Predictions of a model fitted to DFT (not simulated directly)

- SnS2 (tin disulfide) [P21/c], tin-on-sulfur antisite (Sn_S): ML-r2SCAN+rVV10 with HSE06 band edges (remark: further charges may be stable) (0/-1) CTL above the VBM 2.2 eV
- Ca6VN5 [P63/mcm], at 300 K: ML-r2SCAN meta-GGA phonon thermal conductivity of the isotopically pure crystal 4 W/mK
- TaTi15CoSn7O34 [Pmmn]: ML-HSE06 hybrid DFT predicted electronic band gap 1.3 eV
- Pt4AlZn8 [Pmm2]: ML-r2SCAN meta-GGA plasma energy 5.5 eV
- Cu2NiF8 [C2]: ML-r2SCAN+U and HSE06 high-frequency relative permittivity 3.7
- crystalline Ni3Al/a-ZrO2 gate stack: ML-r2SCAN meta-GGA (remark: a learned potential made the glass) unrelaxed interfacial separation energy per unit area 1.8 J m⁻²
- InAl2As3 [Cc], indium-site magnesium (Mg_In): ML-HSE06 hybrid DFT (remark: further charges may be stable) (0/-1) CTL above the VBM 0.0 eV
- MgFeCoP2 [I-4m2], (100) surface: ML-r2SCAN meta-GGA work function 4.4 eV
- 1L α-In2Se3 (tetrahedral In down) on a Pt3Sn (111) electrode: ML-r2SCAN+rVV10 with HSE06 band edges (remark: this method failed a lab check) n-type SBH 0.7 eV
- bilayer Ni2CrSe3: ML-r2SCAN+rVV10 (remark: this method failed a lab check) interlayer separation energy 0.38 J m⁻²
- P-4m2 InGaP2(112) [zincblende (110)] on P42/mnm ZnSb2O6(100): ML-r2SCAN+rVV10 (remark: this method failed a lab check) work of interfacial separation 1.4 J m⁻²
- Pmc21 AlInN2(010) [wurtzite (10-10)] on P-3c1 Mg4Ta2O9(0001): ML-r2SCAN+rVV10 (remark: this method failed a lab check) work of interfacial separation 1.4 J m⁻²
- melt-quenched amorphous Al21.4Si16.8O53.7N8: ML-r2SCAN meta-GGA (remark: a learned potential made the glass) E_form -2.7 eV atom⁻¹
- InxGa1−xAs (x = 0.4375)/GaAs1−xSbx (x = 0.0625) on a (001) In0.25Ga0.75As substrate: ML-HSE06 + spin-orbit coupling (remark: this method failed a lab check) conduction band step from In0.4375Ga0.5625As to GaAs0.9375Sb0.0625 0.2 eV
- Sr5As3H [P63/mcm]: ML-r2SCAN+rVV10 isotopically pure average lattice thermal conductivity at room temperature (r2SCAN, BTE) 1.3 W/mK
- Sr3Y2Mg2Te8 [C2/m], temperature: 300: ML-r2SCAN+rVV10 isotopically pure average lattice thermal conductivity at room temperature (r2SCAN, BTE) 1.6 W/mK
- HfZr2Se6 [P41212]: ML-r2SCAN meta-GGA isotopically pure average lattice thermal conductivity at room temperature (r2SCAN, BTE) 2.8 W/mK
- amorphous Sc94Zr6 oxide: ML-r2SCAN+rVV10 (remark: a learned potential made the glass) mass density ρ_m 4.0 g/cm³
- melt-quenched amorphous Ta17.5B8.3Ti6O68.2: ML-r2SCAN+rVV10 (remark: a learned potential made the glass) modulus of elasticity 84 GPa
- Pm-3m TmAu (100)/Pm-3m Sc3InN (111) interface: ML-r2SCAN+rVV10 (remark: this method failed a lab check) work of interfacial separation 3.1 J m⁻²
- melt-quenched amorphous Al19.2Zr11.6Zn9.4La4.5O29.9N25.5: ML-r2SCAN with HSE06's shift (remark: a learned potential made the glass; this method failed a lab check) predicted Tauc optical gap 3.5 eV
- melt-quenched amorphous gallium-arsenic-selenium-sulfur (44 at.% Ga, 4 at.% As, 34 at.% Se and 18 at.% S): ML-r2SCAN+rVV10 (remark: a learned potential made the glass) E_form -0.6 eV atom⁻¹
- Sr3MnGaF13 [P42/mnm]: ML-r2SCAN meta-GGA K_0 64 GPa
- WIrPt [Imm2]: ML-r2SCAN meta-GGA shear elastic modulus 172 GPa